| Crystal | Functional | Remark | Separation energy per unit area [J m⁻²] |
|---|---|---|---|
| bilayer TiZr5 | ML-r2SCAN+rVV10 | this method failed a lab check | 0.363 |
| bilayer Nb2PdS6 | ML-r2SCAN+rVV10 | this method failed a lab check | 0.350 |
| bilayer Ni3Ge2O5(OH)4 | ML-r2SCAN+rVV10 | this method failed a lab check | 0.480 |
| bilayer Pd2SbS2 | ML-r2SCAN+rVV10 | this method failed a lab check | 0.557 |
| bilayer YBr3 | ML-r2SCAN+rVV10 | this method failed a lab check | 0.160 |
| bilayer BaPSe3 | ML-r2SCAN+rVV10 | this method failed a lab check | 0.252 |
| bilayer NbOsS4 | ML-r2SCAN+rVV10 | this method failed a lab check | 0.370 |
| bilayer VLi4O4F(H2O)2 | ML-r2SCAN+rVV10 | this method failed a lab check | 0.496 |
| bilayer NaF(H2O)2 | ML-r2SCAN+rVV10 | this method failed a lab check | 0.551 |
| bilayer MnTiTe3 | ML-r2SCAN+rVV10 | this method failed a lab check | 0.337 |
| bilayer SrBi2O4 | ML-r2SCAN+rVV10 | this method failed a lab check | 0.353 |
| bilayer CrCI | ML-r2SCAN+rVV10 | this method failed a lab check | 0.301 |
| bilayer CuTeBr | ML-r2SCAN+rVV10 | this method failed a lab check | 0.318 |
| bilayer TaReTe4 | ML-r2SCAN+rVV10 | this method failed a lab check | 0.347 |
| bilayer MgGa2S4 | ML-r2SCAN+rVV10 | this method failed a lab check | 0.253 |
| bilayer MnGa2S4 | ML-r2SCAN+rVV10 | this method failed a lab check | 0.298 |
| bilayer MnSb2F12 | ML-r2SCAN+rVV10 | this method failed a lab check | 0.279 |
| bilayer V2AgTe4 | ML-r2SCAN+rVV10 | this method failed a lab check | 0.425 |
| bilayer NiS2 | ML-r2SCAN+rVV10 | this method failed a lab check | 0.448 |
| bilayer LuOI | ML-r2SCAN+rVV10 | this method failed a lab check | 0.265 |
| bilayer VPSe3 | ML-r2SCAN+rVV10 | this method failed a lab check | 0.281 |
| bilayer MgSO3(H2O) | ML-r2SCAN+rVV10 | this method failed a lab check | 0.437 |
| bilayer ScAsSe4 | ML-r2SCAN+rVV10 | this method failed a lab check | 0.272 |
| bilayer CoTe2 | ML-r2SCAN+rVV10 | this method failed a lab check | 0.786 |
| bilayer RhTeCl | ML-r2SCAN+rVV10 | this method failed a lab check | 0.290 |
| bilayer InGaS3 | ML-r2SCAN+rVV10 | this method failed a lab check | 0.259 |
| bilayer Au3Pb2Te2 | ML-r2SCAN+rVV10 | this method failed a lab check | 0.448 |
| bilayer TaFe2Te2 | ML-r2SCAN+rVV10 | this method failed a lab check | 0.370 |
| bilayer ZrBr2 | ML-r2SCAN+rVV10 | this method failed a lab check | 0.250 |
| bilayer NbPtI5 | ML-r2SCAN+rVV10 | this method failed a lab check | 0.238 |
| bilayer Mg2Al2S5 | ML-r2SCAN+rVV10 | this method failed a lab check | 0.246 |
| bilayer HfNbS4 | ML-r2SCAN+rVV10 | this method failed a lab check | 0.325 |